Estimated by a model fitted to DFT

{"compound": "film of Ni3S2(10-11) on PrPt2(110)", "method": "ML-r2SCAN+rVV10", "work of separation [J/m²]": 2.14}
{"compound": "Pmmn Cu3Sn(021) on P-3m1 Ni2In3(10-10)", "method": "ML-r2SCAN+rVV10", "work of separation [J/m²]": 2.57}